Estimates for ideal, clean interfaces

We ran ML-predicted r²SCAN+rVV10 on Nd2O3(0001) deposited on MgSiAs2(110) and found that its work of separation W_sep is 1 J/m2.

When TmAu(100) deposited on BP(110) is calculated with ML-predicted r²SCAN+rVV10 (remark: this method failed a lab check: work of separation), the work of separation W_sep is 2.8 J/m2.

We ran ML-predicted r²SCAN+rVV10 on Gd3NbO7(010) deposited on Ba3GeO(010) and found that its work of separation W_sep is 1.3 J/m2.

We ran ML-predicted r²SCAN+rVV10 on NbAu2(10-10) deposited on YbIn(111) and found that its work of separation W_sep is 3.2 J/m2.

We ran ML-predicted r²SCAN+rVV10 on Ti2O3(01-12) deposited on VTc(110) and found that its work of separation W_sep is 3.1 J/m2.

We ran ML-predicted r²SCAN+rVV10 on AgCl(100) deposited on AlP(100) and found that its work of separation W_sep is 1.3 J/m2.

We ran ML-predicted r²SCAN+rVV10 on TiGa3(101) deposited on ZrSi(010) and found that its work of separation W_sep is 2.6 J/m2.

We ran ML-predicted r²SCAN+rVV10 on NiMnSb(110) deposited on Cs2O(0001) (remark: this method failed a lab check: work of separation) and found that its work of separation W_sep is 0.4 J/m2.

We ran ML-predicted r²SCAN+rVV10 on P-6m2 WC(10-11) on Fm-3m Ir(111) and found that its work of separation W_sep is 5.1 J/m2.

When Pd4Se(100) deposited on perovskite CaSnO3(001) is calculated with ML-predicted r²SCAN+rVV10 (remark: this method failed a lab check: work of separation), the work of separation W_sep is 1.5 J/m2.

We ran ML-predicted r²SCAN+rVV10 on YMg(100) deposited on InTaO4(110) (remark: this method failed a lab check: work of separation) and found that its work of separation W_sep is 3.3 J/m2.

When YPd3(100) deposited on K3AuO(110) is calculated with ML-predicted r²SCAN+rVV10 (remark: this method failed a lab check: work of separation), the work of separation W_sep is 0.9 J/m2.

We ran ML-predicted r²SCAN+rVV10 on Cmcm ZrSi(010) on P63/m Nb3Te4(10-10) and found that its work of separation W_sep is 1.5 J/m2.

When V3Ge(110) deposited on LaLuO3(100) is calculated with ML-predicted r²SCAN+rVV10 (remark: this method failed a lab check: work of separation), the work of separation W_sep is 2.2 J/m2.

When HfC(100) deposited on BaSi2O5(100) is calculated with ML-predicted r²SCAN+rVV10 (remark: this method failed a lab check: work of separation), the work of separation W_sep is 0.4 J/m2.

When Co2MnGa(111) deposited on BiSe2(10-1) is calculated with ML-predicted r²SCAN+rVV10 (remark: this method failed a lab check: work of separation), the work of separation W_sep is 2.5 J/m2.

We ran ML-predicted r²SCAN+rVV10 on Pt2Si3(0001) deposited on BaSe(100) (remark: this method failed a lab check: work of separation) and found that its work of separation W_sep is 1 J/m2.

When Pm-3m CoAl(110) on R-3m BaTiF6(11-20) is calculated with ML-predicted r²SCAN+rVV10 (remark: this method failed a lab check: work of separation), the work of separation W_sep is 0.5 J/m2.

We ran ML-predicted r²SCAN+rVV10 on Ti2AlC(0001) deposited on NbIr3(111) and found that its work of separation W_sep is 5.4 J/m2.

We ran ML-predicted r²SCAN+rVV10 on Ni3P(110) deposited on Li2Te(111) (remark: this method failed a lab check: work of separation) and found that its work of separation W_sep is 1 J/m2.

We ran ML-predicted r²SCAN+rVV10 on YGa2(0001) deposited on Cr3Si(111) and found that its work of separation W_sep is 3.4 J/m2.

When WP2(010) deposited on ScAlCO(01-12) is calculated with ML-predicted r²SCAN+rVV10 (remark: this method failed a lab check: work of separation), the work of separation W_sep is 1.6 J/m2.

When V3Sn(100) deposited on Bi2Se3(0001) is calculated with ML-predicted r²SCAN+rVV10 (remark: this method failed a lab check: work of separation), the work of separation W_sep is 2.1 J/m2.

When CuAl(001) deposited on InP(110) is calculated with ML-predicted r²SCAN+rVV10 (remark: this method failed a lab check: work of separation), the work of separation W_sep is 1.8 J/m2.

We ran ML-predicted r²SCAN+rVV10 on WC(10-10) deposited on PdSe2(001) (remark: this method failed a lab check: work of separation) and found that its work of separation W_sep is 1 J/m2.

When ThGe(100) deposited on MgPd(110) is calculated with ML-predicted r²SCAN+rVV10, the work of separation W_sep is 2 J/m2.

When Sn(101) deposited on RaF2(111) is calculated with ML-predicted r²SCAN+rVV10 (remark: this method failed a lab check: work of separation), the work of separation W_sep is 0.7 J/m2.

When Pa(110) deposited on MgPd(110) is calculated with ML-predicted r²SCAN+rVV10, the work of separation W_sep is 2.8 J/m2.

When HgPo(110) deposited on Cu2GeS3(010) is calculated with ML-predicted r²SCAN+rVV10 (remark: this method failed a lab check: work of separation), the work of separation W_sep is 0.7 J/m2.

When P4/mmm MnAl(001) on Pnma Sb2Se3(100) is calculated with ML-predicted r²SCAN+rVV10 (remark: this method failed a lab check: work of separation), the work of separation W_sep is 2 J/m2.

We ran ML-predicted r²SCAN+rVV10 on La2BiO2(101) deposited on cubic ZnS(110) (remark: this method failed a lab check: work of separation) and found that its work of separation W_sep is 0.7 J/m2.

We ran ML-predicted r²SCAN+rVV10 on TiC(100) deposited on Er(0001) and found that its work of separation W_sep is 3 J/m2.